B impurity in Ni at T = 700 K; ML-r²SCAN; Gibbs free energy of grain boundary segregation -1.60 eV
H in Al at 550 K; ML-r²SCAN; Gibbs free energy of grain boundary segregation -0.20 eV
O impurity in Ni at T = 550 K; ML-r²SCAN; Gibbs free energy of grain boundary segregation -1.32 eV
Ga-doped hcp-Co at 550 K; ML-r²SCAN; Gibbs free energy of grain boundary segregation -0.17 eV
P-doped hcp-Co at 400 K; ML-r²SCAN; Gibbs free energy of grain boundary segregation -0.84 eV
Hf impurity in Ni at T = 850 K; ML-r²SCAN; Gibbs free energy of grain boundary segregation -0.88 eV
In impurity in Ni at T = 750 K; ML-r²SCAN; Gibbs free energy of grain boundary segregation -0.73 eV
Sn impurity in W at T = 850 K; ML-r²SCAN; Gibbs free energy of grain boundary segregation -1.52 eV
Hg impurity in Rh at T = 550 K; ML-r²SCAN; Gibbs free energy of grain boundary segregation -0.72 eV
As impurity in Co at T = 600 K; ML-r²SCAN; Gibbs free energy of grain boundary segregation -0.57 eV
Pd impurity in W at T = 550 K; ML-r²SCAN; Gibbs free energy of grain boundary segregation -1.51 eV
Ba impurity in W at T = 500 K; ML-r²SCAN; Gibbs free energy of grain boundary segregation -3.08 eV